Machine-learning estimates, not calculations

Within ML-estimated HSE06, the I-La pair (IN–LaSi) in beta-silicon nitride (remark: shallow levels aren't counted) is found to have a (+1/-1) level relative to the valence band maximum of 4.08 eV.